Rough figures, taken from calculations and perturbed at random

1. beta-Ga2O3, Zn_Ga substitutional defect paired with Al on the Ga sublattice at nearest-neighbour distance: approximate HSE06 binding energy (positive if they attract) (Al_Ga(0) + Zn_Ga(+1) → Al_Ga–Zn_Ga(+1)) 0.34 eV
2. zinc-blende GaAs (F-43m), Si at an As site paired with Te substituting for As: approximate HSE06 fixed-charge binding energy for Si_As(-1) + Te_As(+1) → Si_As–Te_As(0) 0.61 eV